To the reader: each result here is what a machine-learned model estimates the named functional would give, not a calculation or measurement. Some random noise has been added.

If you need the sequential binding energy (energy with which the preformed neutral cluster holds one further neutral interstitial) for the defect in Si made by adding an extra O atom between lattice sites to the vacancy-centred AsV cluster, ML-predicted HSE06 gives 2.5 eV.
Turning to the Fe_i defect held at the vacancy-dopant cluster P3V in diamond cubic Si, the ML-predicted HSE06 trapping energy (energy released when the neutral cluster binds one more neutral interstitial) amounts to about 3.14 eV.
Evaluating the capture energy (drop in energy on adding one neutral interstitial to the neutral cluster) for a vacancy decorated with one P on adjacent substitutional sites in diamond cubic silicon (Fd-3m, #227) after capturing a single Mn interstitial with ML-predicted HSE06 gives about 3.5 eV.
In this work, the binding energy (positive if they attract) (between neutral defects) for Ca on a lattice site neighboring Se on a lattice site in elemental silicon-I at the ML-predicted HSE06 level is 2.64 eV.
Method: ML-predicted HSE06; property: incremental interstitial binding energy; structure: an interstitial Au atom attached to a cluster of one Zn substituted next to a vacancy in diamond cubic silicon (Fd-3m) (remark: all defects neutral); value: 5.1 eV.
Note that the ML-predicted HSE06 binding energy E_b (energy released on pairing) for neutral pair from neutral constituents for Na on Si's site next to vanadium on Si's site in diamond cubic Si (Fd-3m) is 3.2 eV.
We consider the vacancy-centred S3V cluster in diamond cubic Si (Fd-3m) (remark: all defects neutral), for which the ML-predicted HSE06 total vacancy-dopant binding energy is 8.13 eV.
The short answer is that the ML-predicted HSE06 binding energy (positive if they attract) (between neutral defects) for F on Si's site next to interstitial Ru in diamond cubic Si (Fd-3m) is 3.0 eV.
